Estimates for ideal, clean interfaces

With surrogate r2SCAN+rVV10, we obtain for a P-3m1 Ni2In3(0001)/P6_3/mmc copper(II) sulfide (0001) stack a work of interfacial separation of 1.41 J/m².